A fitted model's guesses for possibly hypothetical materials (not calculations):

compound, space group, system, method, remark, result
Cd(0001) on NaTaO3(010) (orthorhombic perovskite structure), -, -, ML-r²SCAN+rVV10 with HSE06 band edges, -, n-type barrier height 0.5 eV
SbSiTe3, "R-3, #148", Te-site N (NTe), ML-r²SCAN+rVV10 with HSE06 band edges, further charges may be stable, trap level Et − Ev (0/-) 0.0 eV
HfS2(0001)/RbO(011) interface, -, -, ML-r²SCAN+rVV10, this method failed a lab check, ideal work of separation 0.4 J m-2
Cd2RuCl6, "R-3, #148", H interstitial defect (H(i)), "an ML model of the study of a defect (r²SCAN+rVV10, against HSE06's band edges)", further charges may be stable, "energy of formation of the defect with the Fermi energy at the gap centre, in the growth limit that favours it 2.0 eV"
Y2W2O9, "P2_1/c, #14", -, ML-r2SCAN, -, G-modulus 63 GPa
MgMnSe2, "R3m, #160", -, ML-r²SCAN and r²SCAN+rVV10, -, total (electronic + ionic) dielectric constant 7
AgZnGaSe3, Cm, (112) surface, ML-r²SCAN+rVV10, -, E_surf 0.5 J m-2
amorphous Y36Si35Sc29 oxide, -, -, an ML model of a learned potential, -, density 3.9 g/cm³
Mg4CdTe5, "R3m, #160", -, ML-r²SCAN+rVV10, -, mean κ_lat at room temperature with no phonon–isotope scattering (r2SCAN phonon BTE) 7 W/m·K
SrMg3SiN4, "I4_1/a, #88", -, ML-GW (G0W0 from r²SCAN), -, estimated VBM–CBM gap 4.3 eV
BaTi7O9, P4/mmm, -, ML-HSE06, -, estimated VBM–CBM gap 0.0 eV
InS, "Pnnm, #58", S-site As (AsS), ML-r²SCAN with HSE06 band edges, further charges may be stable, trap level Et − Ev (+/0) 0.5 eV
LaSmU2Ag2O10, "Pca2_1, #29", -, ML-r2SCAN, without LO-TO splitting, highest phonon wavenumber at q = 0 (without LO–TO splitting) 742 1/cm
melt-quenched amorphous Si0.77Mg0.15Al0.08O1.81, -, -, ML-r²SCAN+rVV10, a learned potential made the glass, E_form -3.0 eV atom⁻¹
melt-quenched amorphous Ga0.7Al0.3O1.5, -, -, ML-r2SCAN, a learned potential made the glass, E_form -2.5 eV atom⁻¹
"Si(001) with a Ni3Sn4 overlayer, with Ga segregated at the interface", -, -, ML-r²SCAN with HSE06 band edges, this method failed a lab check, n-type barrier height 0.6 eV
R-3m AgScO2(01-12) on P63/mmc Mg3BN3(10-10), -, -, ML-r²SCAN+rVV10 with HSE06 band edges, -, valence-band offset (film minus the substrate) -1.0 eV
Zn7P10, "Fdd2, #43", P-site Si (SiP), ML-r²SCAN with HSE06 band edges, further charges may be stable, trap level Et − Ev (+/0) 0.4 eV
Si(110) with a Ti3Ir overlayer, -, -, ML-r2SCAN, -, interface energy per unit area 0.0 J m-2
La3InFe7Ge2, P-3m1, -, ML-r2SCAN, -, bulk modulus K 82 GPa
PbHfTiSnO6, "R3m, #160", -, ML-DD-RSH-CAM with spin-orbit coupling, -, estimated VBM–CBM gap 3.5 eV
AgPdNbO4, "Ama2, #40", Nb-site Ti (TiNb), ML-DD-RSH-CAM, further charges may be stable, trap level Et − Ev (0/-) 0.9 eV
TiVN2, "P4/nbm, #125", -, "ML-r²SCAN, quasi-harmonic to first order", -, average linear CTE at room temperature (r2SCAN) 7 ppm/°C
CsGeON, Pca21, -, ML-r2SCAN, -, average electron effective mass 0.4 m_0